# Properties predicted by machine learning for possibly hypothetical materials (not simulated directly)

Q: What does ML-r²SCAN+U give for Tc2Ti3Al(PO4)6 [P1]?
A: The shear wave velocity is 4.03 km/s.

Q: What does ML-r²SCAN+rVV10 give for triclinic P₁₂H₁₁CuIN₃O [P-1]?
A: The shear wave velocity is 1.76 km/s.